Compound	Symmetry	Case	Theory	Remark	Result
C2 Ga1 S1 Ta2 Ti2	No. 164	-	ML-r²SCAN	-	interband imaginary permittivity ε″ at 1.5 eV 26.1
Li4 O4 Si1	No. 2	-	ML-r²SCAN	-	polaron binding energy for electrons 206 meV
Au3 Ca2 In9 Sr4	No. 129	-	ML-r²SCAN	-	mass density 6.86 g/cm3
Pt1 S1	No. 131	bromine substitutional on sulfur, in the growth that favours it most	ML-r²SCAN with HSE06 band edges	further charges may be stable	formation energy (charge +1, Fermi level at VBM) 1.03 eV
Mn3 O10 U1	No. 2	-	ML-r²SCAN+U	-	energy separation to the next conduction band of the same spin 0.08 eV
As1 S3 Sc1	No. 62	selenium substitutional on arsenic	ML-r²SCAN+rVV10 with HSE06 band edges	further charges may be stable	(0/−1) charge transition level below the CBM 0.65 eV
MgMnPH	P4/nmm	-	ML-r²SCAN shifted to the HSE06 gap	-	predicted optical absorption onset relative to Eg 0.337 eV
Cu1 F6 Zn1	No. 225	-	ML-r²SCAN+U	-	longitudinal sound velocity 5.94 km/s
AgFeHfS4	Cm	-	ML-r²SCAN shifted to the HSE06 gap	-	zero-frequency electronic refractive index 3.16
Co1 Ni3 P3	No. 63	-	ML-r²SCAN+rVV10	-	modulus of the electron spin polarization P(EF) 1.7 %
B2 Fe5 Ge1 Mn2	No. 127	-	ML-r²SCAN	-	lowest free-carrier plasma energy 2.44 eV
amorphous Nb38In20Se21As21	-	-	ML-r²SCAN+rVV10	a learned potential made the glass	average number of nearest neighbors per atom 7.1
Al4 Hf1 Ir5	No. 123	-	ML-r²SCAN	-	energy of the lowest non-ferromagnetic order relative to the ferromagnetic state 1 meV per magnetic atom
Ca1 P2 Pt8	No. 160	-	ML-r²SCAN	-	single-crystal elastic constant C13 148 GPa
Mn3 Ni1 Sc2	No. 166	-	ML-r²SCAN	-	ρ·λ 15.9 ×10⁻¹⁶ Ω m²
Hg3 La2 Nb4 Ni1	No. 115	-	ML-r²SCAN	-	reflectance at 550 nm 56.4 %
Cu3 Ir1 Y4	No. 166	-	ML-r²SCAN	-	density of states at the Fermi level with spin-orbit coupling 0.616 per eV per atom
Ca1 Cr1 La1 Mn1 O6	No. 7	-	ML-r²SCAN+U shifted to the HSE06 gap	-	photovoltaic efficiency limit of a 0.5 μm film from direct optical transitions 3.2 %
Mg1 N2 W1	No. 186	at 300 K	ML-r²SCAN	-	CV/V 2.91 MJ/(m³ K)
Ga3 Sb4 Zn1	No. 121	-	ML-r²SCAN+rVV10	-	universal elastic anisotropy index 0.69
Cu2 Pd1 Pt1 Ti2 Zn2	No. 115	-	ML-r²SCAN	-	average sound velocity 2.13 km/s
Ag2 Au2 Cu1 Pt1 Sc6	No. 115	-	ML-r²SCAN	-	localised surface plasmon Q factor (−ε1/ε2) for 633 nm light 0.58
Ca1 P5	No. 65	-	ML-r²SCAN	-	N(EF) 0.265 per eV per atom
Ba1 F4 K1	No. 140	-	ML-r²SCAN	-	vibrational free energy F_vib at T = 200 K 7.5 meV/atom